Estimates from a network trained on simulations (not first-principles results)

| compound | method | remark | material density [g/cm3] |
|---|---|---|---|
| Fe0.53Zr0.36Nb0.11 glass | ML-r²SCAN | a learned potential made the glass | 7.32 |
| Hf0.38La0.26Ti0.18Si0.18O1.87 glass | ML-r2SCAN+rVV10 | a learned potential made the glass | 6.39 |
| Co0.67Si0.22Lu0.11 glass | ML-r²SCAN | a learned potential made the glass | 8.63 |
| Mg0.87Ti0.1Y0.03Ox glass | ML-r2SCAN+rVV10 | a learned potential made the glass | 3.14 |
| Te0.59Ge0.32Se0.09 glass | ML-r2SCAN+rVV10 | a learned potential made the glass | 5.27 |
| Sb0.48Zr0.35Se0.11Hf0.06 glass | ML-r2SCAN+rVV10 | a learned potential made the glass | 6.82 |
| Ca0.53Al0.39Ta0.08O1.31 glass | ML-r2SCAN+rVV10 | a learned potential made the glass | 3.52 |
| silicon yttrium tellurium oxynitride glass (Si0.79Y0.12Te0.09O1.743N0.131) | ML-r2SCAN+rVV10 | a learned potential made the glass | 2.98 |
| Ni0.68W0.21P0.11 glass | ML-r²SCAN | a learned potential made the glass | 11.62 |
| LaAlOx glass (La:Al = 53:47) | ML-r2SCAN+rVV10 | a learned potential made the glass | 5.05 |
| amorphous Ta55Al25P20 oxide | ML-r2SCAN+rVV10 | a learned potential made the glass | 5.51 |
| amorphous Al65Y20La15 oxynitride with 44% N | ML-r2SCAN+rVV10 | a learned potential made the glass | 4.22 |